Machine-learning estimates for known or invented materials

Formula & Space group & Case & Theory & Remark & Result \\
\hline
MgHg$_{2}$Se$_{3}$ & Cmc2$_{1}$, no. 36 & - & ML-r²SCAN+rVV10 & - & conduction-band effective mass 0.08 m_e \\
Na$_{0.5}$K$_{0.5}$TaO$_{3}$/SrHf$_{0.25}$Zr$_{0.75}$O$_{3}$ heterojunction (substrate: La$_{0.5}$Y$_{0.5}$ScO$_{3}$(001)) & - & - & an ML model of a dielectric-dependent hybrid with spin–orbit coupling & this method failed a lab check & conduction band offset ΔE$_{c}$ (positive if lower in K$_{0.5}$Na$_{0.5}$TaO$_{3}$) 1.8 eV \\
β-AlGa$_{0.75}$In$_{0.25}$O$_{3}$/β-Al$_{1.5}$In$_{0.25}$Ga$_{0.25}$O$_{3}$ heterojunction (substrate: β-Al$_{0.5}$In$_{0.25}$Ga$_{1.25}$O$_{3}$(010)) & - & - & an ML model of a dielectric-dependent hybrid with spin–orbit coupling & this method failed a lab check & conduction band offset ΔE$_{c}$ (positive if lower in β-AlIn$_{0.25}$Ga$_{0.75}$O$_{3}$) 0.3 eV \\
amorphous As27Si30Se43 & - & - & ML-r²SCAN+D3 & a learned potential made the glass & predicted band gap excluding tail states 1.9 eV \\
Au$_{2}$AgGe & Fm-3m, no. 225 & (100) facet & ML-RPBE & - & DFT (RPBE) adsorption energy for S* -0.2 eV \\
MgBeH$_{4}$ & I4$_{1}$/a, no. 88 & - & ML-r2SCAN & - & predicted energy band gap 4.4 eV \\
Al0.875Ga0.125Sb/AlAs0.375Sb0.625 on InAs0.6875P0.3125(001) & - & - & ML-HSE06 with spin–orbit coupling & this method failed a lab check & valence band offset ΔE$_{v}$ (positive if lower in AlAs$_{0.375}$Sb$_{0.625}$) 0.3 eV \\
Ge$_{0.4375}$Si$_{0.5625}$/Ge$_{0.125}$Si$_{0.875}$ heterojunction (substrate: Si$_{0.78125}$Ge$_{0.21875}$(001)) & - & - & ML-HSE06 with spin–orbit coupling & this method failed a lab check & conduction band offset ΔE$_{c}$ (positive if lower in Si$_{0.5625}$Ge$_{0.4375}$) -0.2 eV \\
amorphous Co70B15Sc15 & - & - & ML-r2SCAN & a learned potential made the glass & formation energy per atom -0.1 eV per atom \\
YTiC & P4/nmm & neutral Y vacancy, Y-rich & ML-r2SCAN & - & formation energy 3.4 eV \\
HfO$_{2}$ (011) [Pbca]/orthorhombic SiS$_{2}$ (100) junction & - & - & ML-r²SCAN+rVV10 with HSE06 band edges & - & valence band offset ΔE$_{v}$ (positive if lower in SiS$_{2}$) -0.2 eV \\
Ca$_{2}$CeAgS$_{4}$ & P2/m, no. 10 & - & ML-r2SCAN & - & conduction-band effective mass 1.7 m_e \\